rhombohedral Al2 As4 Be1 Si1 (R3, No. 146)
functional: ML-r2SCAN
splitting between the lowest and second-lowest conduction bands: 0.1 eV

In5O5(OH)Cl4 (Cmc21)
functional: ML-r2SCAN
splitting between the lowest and second-lowest conduction bands: 1.3 eV

hexagonal Ag4 Ca2 Hf3 O10 (P-6m2, No. 187)
functional: ML-r2SCAN
splitting between the lowest and second-lowest conduction bands: 0.5 eV

orthorhombic F6 Rb1 Rh1 Zn1 (Imma, No. 74)
functional: ML-r2SCAN
splitting between the lowest and second-lowest conduction bands: 0.4 eV

C15H10N2Ni2S (Cc)
functional: ML-r2SCAN+rVV10
splitting between the lowest and second-lowest conduction bands: 0.0 eV

orthorhombic Pb1 Rb2 S1 Se1 (Imm2, No. 44)
functional: ML-r2SCAN+rVV10
splitting between the lowest and second-lowest conduction bands: 0.9 eV

monoclinic F9 Pb2 Sb1 (Cc, No. 9)
functional: ML-r2SCAN+rVV10
splitting between the lowest and second-lowest conduction bands: 0.6 eV

monoclinic Bi1 Ca1 Cl1 O2 (P21/m, No. 11)
functional: ML-r2SCAN+rVV10
splitting between the lowest and second-lowest conduction bands: 0.4 eV

rhombohedral B1 In1 S2 (R-3m, No. 166)
functional: ML-r2SCAN
splitting between the lowest and second-lowest conduction bands: 0.1 eV

trigonal Ca2 O8 Te1 W1 (P3c1, No. 158)
functional: ML-r2SCAN
splitting between the lowest and second-lowest conduction bands: 0.6 eV

monoclinic As2 F18 N2 Si4 Zn1 (P21/c, No. 14)
functional: ML-r2SCAN+rVV10
splitting between the lowest and second-lowest conduction bands: 0.0 eV

C11H11Br2NO5 (P-1)
functional: ML-r2SCAN+rVV10
splitting between the lowest and second-lowest conduction bands: 0.1 eV

orthorhombic La1 Nb1 O6 Sr2 (Immm, No. 71)
functional: ML-r2SCAN
splitting between the lowest and second-lowest conduction bands: 0.1 eV

hexagonal F3 In2 O9 Ta3 (P63/m, No. 176)
functional: ML-r2SCAN
splitting between the lowest and second-lowest conduction bands: 0.1 eV

rhombohedral Hg1 I4 V2 (R-3m, No. 166)
functional: ML-r2SCAN+rVV10
splitting between the lowest and second-lowest conduction bands: 0.2 eV

triclinic ordered Cs1.5KNa0.5SeBr4 (P1, No. 1)
functional: ML-r2SCAN+rVV10
splitting between the lowest and second-lowest conduction bands: 0.4 eV